The numbers that follow are not calculations or measurements: all are machine-learned estimates of what the specified method would give. Some random noise has been added.

Method: estimated HSE06; property: pairwise binding energy; structure: anatase TiO2 with H on the O sublattice sitting right next to Au at a site normally held by Ti (remark: all defects neutral); value: 2.1 eV.
For the Sc interstitial bound to a dopant-vacancy complex of composition Mg2V in Si (Fd-3m), the sequential binding energy (energy with which the preformed neutral cluster holds one further neutral interstitial) at the estimated HSE06 level of theory is 2.6 eV.
Next is the nearest-neighbour pair of an interstitial Au atom and an interstitial Au atom in rock-salt MgO, where estimated HSE06 puts the pair binding energy (energy of the isolated neutral defects minus that of the neutral pair) at 2.6 eV.
For a single Al interstitial and an extra Nb atom between lattice sites on neighbouring sites in germanium, we find the estimated HSE06 pairing energy (isolated neutral defects minus neutral pair, positive if bound) to be 1.4 eV.
System: substitutional As on the Mo site paired with the O adatom at nearest-neighbour distance in monolayer MoTe2; functional: estimated HSE06; defect-pair binding energy (all species neutral, positive for attraction): 0.6 eV.
The value we adopt for the estimated r2SCAN segregation energy (dopant energy at the best interface site minus that inside the semiconductor) of one vanadium atom in an interstitial position where amorphous Sc0.9Al0.1O1.5 meets Si(001) (remark: an idealized interface; a learned potential made the glass) is -1.3 eV.
Property: pair binding strength (energy by which the neutral pair lies below its separate neutral constituents); system: SnO2 with a single Mg atom replacing Sn sitting right next to interstitial Fe; estimated HSE06 value: 4.3 eV.
The table lists the estimated r2SCAN work of separation for the K(110)/TiAl-ended Ti3AlC(001) (antiperovskite structure) boundary decorated with Ti at a coverage of 1 ML (remark: not checked against measurements) as about 0.5 J/m2.
[estimated r2SCAN] The interfacial work of separation (both surfaces relaxed, impurity retained by the one that binds it more strongly) for Co(0001) on Sr-ended SrHfO3(101) (orthorhombic perovskite structure) with 9.0 atoms of C per square nanometre between them (remark: not checked against measurements) is 1.4 J/m².
The estimated r2SCAN interfacial segregation energy (energy at the preferred interface site, taking the semiconductor interior as zero) for a single Al interstitial sitting between the ErSi film and the Si(110) surface (remark: an idealized interface) is -1.83 eV.
Q: What is the estimated r2SCAN segregation energy (dopant energy at the best interface site minus that inside the semiconductor) for an interstitial vanadium atom at the interface of Ge(110) with an overlayer of Co (hcp) (remark: an idealized interface)? A: -4.9 eV.
The binding energy (energy released when two neutral defects form a neutral pair) obtained with estimated HSE06 for the P_Ge substitutional defect adjacent to an extra B atom between lattice sites in SiGe (F-43m) is about 1.7 eV.
With estimated r2SCAN+rVV10, the relaxed separation work for the AgMg(110)/IrO2(100) (rutile structure) interface with 0.17 ML of P (remark: this method has passed no lab check, and failed one on pairs that react) is about 3.5 J/m2.
